Surrogate-model predictions

Crystal	Space group	Case	Functional	Remark	Ε(-1/-2) − E_V [eV]
2H-WS2	P63/mmc	1NN complex of one Sr atom in place of a host W atom with the Mo_W substitutional defect	estimated HSE06	shallow levels aren't counted	0.77